## SrAl2 [Fd-3m]
ML-r2SCAN results
estimated energy gap: 0.00 eV

## CsKMg2ScGeF13 [P2]
ML-HSE06 results
estimated energy gap: 8.45 eV

## NiRuGe [Ima2]
ML-PBEsol results
heat of formation: -0.22 eV atom⁻¹

## NiIr2P4S2 [P21/c]
ML-r²SCAN+rVV10 results
heat of formation: -0.68 eV atom⁻¹

## LaRhAl2 intermetallic [P4/nmm, no. 129], Rh and Al on each other's sites, charge: 0
ML-r²SCAN+rVV10 results
formation energy of a pair of neighbouring anti-site defects: 1.77 eV

## Cu15PbC8 (copper lead carbide) [I-42m, no. 121]
ML-r²SCANh results
heat of formation: 0.24 eV atom⁻¹

## YCd2 intermetallic [P6_3/mmc, no. 194], (10-11)-oriented surface
ML-r2SCAN results
surface formation energy: 1.07 J m-2

## HoScHg intermetallic [Pnma, no. 62]
ML-r2SCAN results
bulk modulus B: 70 GPa

## amorphous Ta53Se36Al11 oxide
an ML model of a learned potential results
ρ: 5.20 g/cm3

## Ni2Nb2Y4Ca2O17 [P1, no. 1]
ML-r²SCAN+U results
bulk modulus B: 166 GPa

## SrCuGa4 intermetallic [Cmcm, no. 63]
ML-r2SCAN results
ħω_p: 5.30 eV

## Rb3S2H [P2_1/c, no. 14], (010)-oriented surface
ML-r²SCAN+rVV10 results
ionisation energy: 2.80 eV

## C7H7ClO4 [P-1, no. 2]
ML-r²SCAN+rVV10 results
estimated energy gap: 3.20 eV

## Ga2CaSiP4 [Pmn2_1, no. 31], (010)-oriented surface
an ML model of the study of adsorption in HSE06 (starting from r²SCAN's structures) results
H adsorption energy (HSE06): 0.43 eV

## a-Al0.67Sr0.33O1.335
ML-r²SCAN+rVV10 results
remark: a learned potential made the glass
formation energy relative to the pure elements: -3.26 eV atom⁻¹

## InBiZnCaO6 [Pc, no. 7], (010)-oriented surface
ML-r2SCAN results
ionisation energy: 6.53 eV

## CaBr2 [Pnma], (101) surface, from the bulk band edges
ML-HSE06 results
ionisation energy: 8.13 eV

## La8O8Te3Se [P4/mmm], Ca on La's site, in the growth that favours it most
ML-r²SCAN with HSE06 band edges results
remark: further charges may be stable
formation energy with the Fermi level at midgap: -0.24 eV

## BeO(10-10) [P6_3mc]/Ca2V2O7(100) [P-1] interface, coincidence cell 2
ML-r²SCAN+rVV10 results
remark: this method failed a lab check
interfacial work of separation: 0.88 J m-2

## a-GeTaOxNy (Ge:Ta = 70:30, O:N = 67:33)
ML-r2SCAN results
remark: a learned potential made the glass
energy of formation (E_form): -1.77 eV atom⁻¹

## GaAs/HgMgS (Hg fraction 0.5625) interface on InP(001)
ML-HSE06 with spin–orbit coupling results
remark: this method failed a lab check
VBO (GaAs relative to Hg0.5625Mg0.4375S): 1.28 eV

## PaHfCr2Se6 [R3]
ML-r2SCAN results
ħω_p: 1.05 eV

## Fm-3m Mg2Sn(110) on I4/mmm BaO2(001)
ML-r²SCAN+rVV10 results
remark: this method failed a lab check
interfacial work of separation: 1.87 J m-2

## Ba2CaS3 (barium calcium sulfide) [P-3m1, no. 164]
ML-r²SCAN+rVV10 results
bulk modulus B: 50.3 GPa